a Cd0.6875Zn0.3125Te/Zn0.1875Cd0.5Mg0.3125Te heterostructure, coherently strained to (110)-oriented MgSe0.3125Te0.6875 was studied in ML-HSE06 + SOC (remark: this method failed a lab check), where its hole barrier from the first layer into the second equals 0.22 eV.
GaAs0.875Sb0.125/Al0.4375Ga0.5625As0.3125P0.6875 on GaAs(001) was studied in ML-HSE06 + SOC (remark: this method failed a lab check), where its hole barrier from the first layer into the second equals 0.68 eV.